Calculated results with some random noise added

Formula	Space group	Case	Functional	Remark	Result
alpha-quartz GeO2	P3121, trigonal	complex of O-site F and a vacant Ge site (F_O–Va_Ge)	approximate DFT-HSE06	F_O–v_Ge can rearrange into a lower defect; v_Ge can rearrange into a lower defect	complex binding energy for F_O^• + Va_Ge′ ⇌ (F_O–Va_Ge)^× (positive = bound) 3.52 eV
HfZrO4	Pc, monoclinic	complex of Hf-site La and Hf-site Y (La_Hf–Y_Hf), ordered alloy structure	approximate DFT-HSE06	the host may rearrange around La_Hf–Y_Hf(+2); the host may rearrange around La_Hf(+1); the host may rearrange around Y_Hf(+1)	complex binding energy for La_Hf^• + Y_Hf^• ⇌ (La_Hf–Y_Hf)^•• (positive = bound) 1.06 eV
Si	-	complex of Li at an interstitial site and O at an interstitial site (Li_i–O_i)	approximate DFT-HSE06	-	complex binding energy for neutral defects (positive = bound) 0.43 eV
monoclinic ZrO2	-	complex of Zr-site Al and O-site F (Al_Zr–F_O)	approximate DFT-HSE06	the host may rearrange around Al_Zr(+1)	complex binding energy for Fermi level at the host's own trapped hole's level (positive = bound) -0.15 eV
α-Al2O3	R-3c, rhombohedral	complex of Al-site Ge and Al-site Zr (Ge_Al–Zr_Al)	approximate DFT-HSE06	-	complex binding energy for neutral defects (positive = bound) 2.44 eV
HfO2	Pca21	C on O's site next to La on Hf's site	approximate DFT-HSE06	-	complex binding energy for C_O′ + La_Hf′ ⇌ (C_O–La_Hf)′′ (positive = bound) 0.22 eV
3C-SiC	-	complex of Si-site Al and Si-site Al (Al_Si–Al_Si)	approximate DFT-HSE06	Al_Si(0) may not be converged	complex binding energy for neutral defects (positive = bound) 0.22 eV
GaN	-	complex of Ga-site In and Ga-site Mg (In_Ga–Mg_Ga)	approximate DFT-HSE06	-	complex binding energy for n-type limit, E_F = E_c (positive = bound) -0.28 eV